Neural-network predictions (not first-principles results)

crystal	symmetry	functional	predicted bandgap energy [eV]
Ba₃SnO	Pm3̄m	ML-HSE06 with spin-orbit coupling	0.00
AlZn₃Ga₄Sn₆Bi₂	I4̄2d	ML-hybrid DFT (HSE06)	0.00
Mg₃BeTe₂S₂	Cc	ML-hybrid DFT (HSE06)	3.30
Tl₄HgGe₂WS₈	P2₁/c	ML-DD-r2SCANH with spin-orbit coupling	1.93
In₂BeO₄	I4̄2d	ML-hybrid DFT (HSE06)	3.00
Mg5Al19Zn6Ga6Ir3	R3m	ML-hybrid DFT (HSE06)	0.00
Na4Zn7Sn6Sb10	P-4	ML-hybrid DFT (HSE06)	0.45
AgAs₅Pd₂N	P1̄	ML-hybrid DFT (HSE06)	0.00
PbYF₇	P2₁	ML-hybrid DFT (HSE06)	4.97
Rb2(SH)I	P21/m	ML-hybrid DFT (HSE06)	4.54
Au₃RhSi₂	P6₃/mmc	ML-hybrid DFT (HSE06)	0.00
Ba9Zn3Fe10Ru6O43	P-3m1	ML-hybrid DFT (HSE06)	0.19
CsRbTe	F4̄3m	ML-hybrid DFT (HSE06)	2.74
Ba₂GaAsO	P2₁/m	ML-hybrid DFT (HSE06)	0.18
Ta2SBr12F3	Cmc21	ML-hybrid DFT (HSE06)	0.91
CsGa₂Te₂IrSe₃	P6₃mc	ML-GW (G₀W₀@HSE06)	2.11
Tl₂SnSe₂S	C2/m	ML-hybrid DFT (HSE06)	1.48
B₁₃H₁₂AgP₃O₃	P1̄	ML-hybrid DFT (HSE06)	4.12
AgAuAl₂Te₄	I4̄2m	ML-hybrid DFT (HSE06)	1.18
Li₅TiWN₅	Imm2	ML-hybrid DFT (HSE06)	3.48
Zn₄₉C₁₇N₁₀	F4̄3m	ML-hybrid DFT (HSE06)	0.04
Ca2In3Bi4O8F9	P2/m	ML-hybrid DFT (HSE06)	3.60
Ba6P3O	Cmc21	ML-hybrid DFT (HSE06)	0.00
vanadyl arsenate	Pnma	ML-hybrid DFT (HSE06)	3.55